Surrogate-model predictions

crystal & method & work of interfacial separation [J/m²] \\
\hline
V$_{3}$B$_{4}$(001)/TaRu(101) & ML-r²SCAN+rVV10 & 5.19 \\
P6/mmm TiB2(10-11) on P63/mmc Ta4AlC3(0001) & ML-r²SCAN+rVV10 & 4.63 \\